{"formula": "K3Al2O4", "sg": "Fdd2, orthorhombic", "xc": "ML-r2SCAN+U", "F_vib(100 K) [meV atom⁻¹]": 58}
{"formula": "PNiZn2", "sg": "Fm-3m, cubic", "xc": "ML-r2SCAN meta-GGA", "reflectance at a wavelength of 450 nm [%]": 47}
{"formula": "CeCu2Al2", "sg": "I4/mmm", "xc": "ML-DFT (PBEsol)", "atomic volume [Å³/atom]": 17}
{"formula": "ordered Cs2K0.5Rb0.5O8", "sg": "Imma, orthorhombic", "xc": "ML-r2SCAN meta-GGA", "crystallographic density Dx [g/cm^3]": 3.3}
{"formula": "interface between Cd(0001) and ScPO4(100)", "xc": "ML-r2SCAN+rVV10", "remark": "this method failed a lab check", "wetting angle [degrees]": 96}
{"formula": "YZn4", "sg": "Imma", "xc": "ML-r2SCAN meta-GGA", "average imaginary part of the interband relative permittivity (800–2500 nm)": 45}
{"formula": "Sr2MoO5", "sg": "P1", "xc": "ML-r2SCAN+U and HSE06", "ionic contribution to the dielectric constant": 6}
{"formula": "Mg5Au6Ga", "sg": "Immm, orthorhombic", "xc": "ML-r2SCAN meta-GGA", "imaginary part of the interband dielectric function at 2 eV": 17}